# Properties predicted by machine learning for possibly hypothetical materials (not calculations)

Calculations on CaCu2O4 [I41/a] with ML-r2SCAN meta-GGA yield a mean lattice thermal conductivity with one isotope of each element at 300 K by the Boltzmann equation in r2SCAN of 17 W/(m K).
With ML-r2SCAN+rVV10, we obtain for orthorhombic lead chromium sulfide (PbCr2S4) [Pnma] a mean lattice thermal conductivity with one isotope of each element at 300 K by the Boltzmann equation in r2SCAN of 2.3 W/(m K).
With ML-r2SCAN meta-GGA, we obtain for trigonal scandium aluminum tungsten oxide (ScAlWO6) [P-31c] (at 300 K) an isotopically pure lattice thermal conductivity of 7 W/(m K).
Calculations on monoclinic Na4AgSb3IrO12 [C2] (at 300 K) with ML-r2SCAN meta-GGA yield an isotopically pure lattice thermal conductivity of 2.1 W/(m K).
Calculations on KPrS4 [P4/nbm] with ML-r2SCAN meta-GGA yield a mean lattice thermal conductivity with one isotope of each element at 300 K by the Boltzmann equation in r2SCAN of 2.7 W/(m K).
With ML-r2SCAN meta-GGA, we obtain for triclinic Ba3Nd2Ti2PbO11 [P-1] (at 300 K) an isotopically pure lattice thermal conductivity of 1.4 W/(m K).
Calculations on NaBiTeSe [P-1] (at 300 K) with ML-r2SCAN+rVV10 yield an isotopically pure lattice thermal conductivity of 0.9 W/(m K).
Calculations on monoclinic Nd2Hf2TeWO9 [P2/c] (at 300 K) with ML-r2SCAN meta-GGA yield an isotopically pure lattice thermal conductivity of 3.1 W/(m K).
With ML-r2SCAN+rVV10, we obtain for orthorhombic cadmium zinc sulfide (CdZn2S3) [Cmc21] a mean lattice thermal conductivity with one isotope of each element at 300 K by the Boltzmann equation in r2SCAN of 12 W/(m K).
Calculations on CdZnSe2 [I-42d] with ML-r2SCAN+rVV10 yield a mean lattice thermal conductivity with one isotope of each element at 300 K by the Boltzmann equation in r2SCAN of 6 W/(m K).
Calculations on tetragonal copper beryllium tin selenide (Cu2BeSnSe4) [I-42m] (at 300 K) with ML-r2SCAN meta-GGA yield an isotopically pure lattice thermal conductivity of 7 W/(m K).
Calculations on SrBi2SiO3N2 [C222] (at 300 K) with ML-r2SCAN meta-GGA yield an isotopically pure lattice thermal conductivity of 1.9 W/(m K).
With ML-r2SCAN+U, we obtain for rhombohedral magnesium gallium rhodium oxide (Mg2GaRh3O8) [R-3m] (at 300 K) an isotopically pure lattice thermal conductivity of 41 W/(m K).
With ML-r2SCAN+rVV10, we obtain for tetragonal ZrOSe [P4/nmm] (temperature: 300) a mean lattice thermal conductivity with one isotope of each element at 300 K by the Boltzmann equation in r2SCAN of 15 W/(m K).
Calculations on monoclinic Ba2Zn2As2O [C2/m] (at 300 K) with ML-r2SCAN meta-GGA yield an isotopically pure lattice thermal conductivity of 2.4 W/(m K).
With ML-r2SCAN meta-GGA, we obtain for orthorhombic RbTaB2O6 [Pmn21] (at 300 K) an isotopically pure lattice thermal conductivity of 1.9 W/(m K).